A fitted model's guesses for materials that may not exist (not calculations).

At the ML-G0W0 with spin-orbit coupling level, monoclinic Tl$_2$PbZrSe$_4$ (C2/c) shows a predicted band gap of 1.09 eV.
According to an ML model of a dielectric-dependent hybrid + spin-orbit coupling, the BiScO$_3$–Sr$_{0.5}$Pb$_{0.5}$Hf$_{0.75}$Ti$_{0.25}$O$_3$ heterointerface on SrTiO$_3$(001) (remark: this method failed a lab check) has a conduction band lineup (Sr$_{0.5}$Pb$_{0.5}$Hf$_{0.75}$Ti$_{0.25}$O$_3$ measured from BiScO$_3$) of -0.14 eV.
According to ML-DFT (r2SCAN), tetragonal Y$_2$Pd$_4$P$_3$ (I$\bar{4}$m2) has a bulk modulus B of 140 GPa.
According to ML-DFT (r2SCAN), tetragonal NdBi$_2$O$_4$I (P4/mmm) has an electron effective mass of 0.235 mₑ.
At the ML-r²SCAN+rVV10 level, hexagonal UPaH$_4$Cl$_4$ (P6$_3$/mmc) shows a predicted band gap of 0.05 eV.
According to ML-DFT (r2SCAN), a rhombohedral Li$_2$CuAl$_2$(11$\bar{2}$0) slab (R$\bar{3}$m) has a surface energy of 1.01 J m⁻².
At the ML-DFT (r2SCAN) level, the a-ZrO$_2$–BiCu interface, with 2 O/nm² at the interface (remark: a learned potential made the glass) shows a work of separation W$_{sep}$ without relaxation of 1.20 J m⁻².
At the ML-r²SCAN+rVV10 with HSE06 band edges level, Sb (0001)/Na$_2$O (110) shows an n-SBH of 1.22 eV.